Estimates, from a fitted model

In₀.₄₁Ga₀.₅As₀.₅₉P₀.₅; ML-estimated fundamental gap; 1.55 electron-volts

NiGa₂Te₄ is characterized by an ML-estimated band gap of 0.24 electron volts.

OK so Sr₃Cu₃Sc₄O₁₂ has an ML-estimated band gap of 2.25 eV.

Take the ML-estimated fundamental gap of In₀.₇₂Ga₀.₂₈N to be 1.55 eV.

Reminder to self: ML-estimated bandgap of LaBi3TeS9 = 1.30 electron volts.

Students should remember that Rb₂CuIn₃Se₆ has an ML-estimated band gap of 1.30 eV.

Li₄Dy₃H₄ClO₈ shows an ML-estimated bandgap of around 5.86 eV.

Sample: Li₃B₆IO₁₀. Known ML-estimated band gap: 6.38 eV.

The standard ML-estimated band gap E_g of Mg₂MnO₃ is 4.48 eV.

"Ba₂VBiO₆","ML-estimated bandgap","2.7 electronvolts"

Specification: ML-estimated band gap of Nb₂GeS₄ (P2₁/c, monoclinic), 0.88 eV

Inset: Lu0.2Pr0.8VO4; ML-estimated fundamental band gap = 3.6 eV.